Surrogate-model predictions

According to ML-r2SCAN+rVV10, WC(10-10)/Bi(01-12) has a W_sep of 1.6 J m-2.
At the ML-r2SCAN+rVV10 level, PtGe2(010)/AgAlTe2(101) (remark: this method failed a lab check: work of separation) shows a W_sep of 0.97 J m-2.
According to ML-r2SCAN+rVV10, Ir2P(110)/Pd4S(100) has a W_sep of 3.45 J m-2.
According to ML-r2SCAN+rVV10, Cs2P3(001)/hexagonal GaN(10-10) has a W_sep of 0.39 J m-2.